Within ML-r2SCAN shifted to the HSE06 gap, the neodymium magnesium oxide Nd2MgO4 in #12 is found to have an ideal PCE at 0.5 μm absorber thickness (direct transitions only) of 0.0 %.
Within ML-r2SCAN shifted to the HSE06 gap, the lutetium tantalum oxide LuTa3O9 in #62 is found to have an ideal PCE at 0.5 μm absorber thickness (direct transitions only) of 0.0 %.
SrAlBO4 in Cm was studied in ML-r2SCAN shifted to the HSE06 gap, where its ideal PCE at 0.5 μm absorber thickness (direct transitions only) equals 0.0 %.
Ho2Co(SO4)2(TiO3)2 in P-1 was studied in ML-r2SCAN+U shifted to the HSE06 gap, where its ideal PCE at 0.5 μm absorber thickness (direct transitions only) equals 0.3 %.
BaGeO2(SO4) in Cmcm was studied in ML-r2SCAN shifted to the HSE06 gap, where its ideal PCE at 0.5 μm absorber thickness (direct transitions only) equals 0.0 %.
the gallium aluminum sulfide GaAlS3 in #36 was studied in ML-r2SCAN+rVV10 shifted to the HSE06 gap, where its ideal PCE at 0.5 μm absorber thickness (direct transitions only) equals 0.4 %.
Within ML-r2SCAN shifted to the HSE06 gap, BaAg2SiSe4 in #121 is found to have an ideal PCE at 0.5 μm absorber thickness (direct transitions only) of 6.3 %.
Within ML-r2SCAN+rVV10 shifted to the HSE06 gap, GaSeCl in #58 is found to have an ideal PCE at 0.5 μm absorber thickness (direct transitions only) of 0.4 %.
RhSF in P3m1 was studied in ML-r2SCAN+rVV10 shifted to the HSE06 gap, where its ideal PCE at 0.5 μm absorber thickness (direct transitions only) equals 5.2 %.
CuC6O4N6H4 in #12 was studied in ML-r2SCAN+rVV10 shifted to the HSE06 gap, where its ideal PCE at 0.5 μm absorber thickness (direct transitions only) equals 0.4 %.
BiCa4SbO in #107 was studied in ML-r2SCAN+rVV10 shifted to the HSE06 gap, where its ideal PCE at 0.5 μm absorber thickness (direct transitions only) equals 22.4 %.
Within ML-r2SCAN shifted to the HSE06 gap, CuSc7O12 in R3 is found to have an ideal PCE at 0.5 μm absorber thickness (direct transitions only) of 7.4 %.
CdTiMn(PO4)3 in C2/m was studied in ML-r2SCAN+U shifted to the HSE06 gap, where its ideal PCE at 0.5 μm absorber thickness (direct transitions only) equals 4.2 %.
NbAgTeO6 in #163 was studied in ML-r2SCAN shifted to the HSE06 gap, where its ideal PCE at 0.5 μm absorber thickness (direct transitions only) equals 11.4 %.
C12H12PbCl3N2 in #2 was studied in ML-r2SCAN+rVV10 shifted to the HSE06 gap, where its ideal PCE at 0.5 μm absorber thickness (direct transitions only) equals 2.4 %.
the sodium thallium magnesium fluoride Na2TlMg2F7 in #11 was studied in ML-r2SCAN shifted to the HSE06 gap, where its ideal PCE at 0.5 μm absorber thickness (direct transitions only) equals 0.0 %.